## HoZnAsO in R-3m, rhombohedral
ML-HSE06 results
remark: 4f levels left out
predicted band gap: 1.5 eV